Machine-learning estimates, not calculations

When the TaSi2(10-10) [P6_422]/PbBr2(100) [Pnma] interface is calculated with ML-r²SCAN+rVV10 (remark: this method failed a lab check: work of separation), the work of separation is 1.1 J/m².
We ran ML-r²SCAN+rVV10 on CuAu(101) on top of BeO(11−20) (wurtzite structure) (remark: this method failed a lab check: a work of adhesion's change between two substrates) and found that its work of separation is 0.7 J/m².
When Pnma Nb2C(100) on Pn-3m Cu2O(111) is calculated with ML-r²SCAN+rVV10 (remark: this method failed a lab check: work of separation), the work of separation is 2.7 J/m².
We ran ML-r²SCAN+rVV10 on the RuB2(110) [Pmmn]/HfO2(11-1) [P2_1/c] interface (remark: this method failed a lab check: work of separation) and found that its work of separation is 1.5 J/m².
We ran ML-r²SCAN+rVV10 on the Y2BiO2(001) [I4/mmm]/RuO2(110) [P4_2/mnm] interface and found that its work of separation is 3.4 J/m².
We ran ML-r²SCAN+rVV10 on the Rh(111) [Fm-3m]/KBrO3(11-20) [R3m] interface (remark: this method failed a lab check: work of separation) and found that its work of separation is 0.8 J/m².
We ran ML-r²SCAN+rVV10 on the Ag(110) [Fm-3m]/HfB2(11-20) [P6/mmm] interface and found that its work of separation is 2.4 J/m².
When the V2C(010) [Pbcn]/LaNi2(111) [Fd-3m] interface is calculated with ML-r²SCAN+rVV10, the work of separation is 3.3 J/m².
We ran ML-r²SCAN+rVV10 on the Ca4P2O(001) [I4/mmm]/GaSb(100) [F-43m] interface and found that its work of separation is 1 J/m².
We ran ML-r²SCAN+rVV10 on the HoS(100) [Fm-3m]/Ru2Si(001) [Pnma] interface and found that its work of separation is 2.4 J/m².
We ran ML-r²SCAN+rVV10 on K(110) on B-ended NbB2(0001) (aluminium diboride structure) (remark: this method has passed no lab check, and failed one on pairs that react) and found that its work of separation is 1.5 J/m².
We ran ML-r²SCAN+rVV10 on Im-3m W(110) on P-3m1 Nd2O2Se(0001) (remark: this method failed a lab check: work of separation) and found that its work of separation is 1.7 J/m².
When the GaGeTe(0001) [R-3m]/Ba2ZrO4(001) [I4/mmm] interface is calculated with ML-r²SCAN+rVV10, the work of separation is 0.3 J/m².
When the ErMg(111) [Pm-3m]/V2GaC(0001) [P6_3/mmc] interface is calculated with ML-r²SCAN+rVV10, the work of separation is 3.2 J/m².
We ran ML-r²SCAN+rVV10 on the YPt2(100) [Fd-3m]/CaWO4(001) [I4_1/a] interface (remark: this method failed a lab check: work of separation) and found that its work of separation is 1.4 J/m².
When the NdZn(111) [Pm-3m]/Cs2P3(111) [Fmmm] interface is calculated with ML-r²SCAN+rVV10 (remark: this method failed a lab check: work of separation), the work of separation is 1 J/m².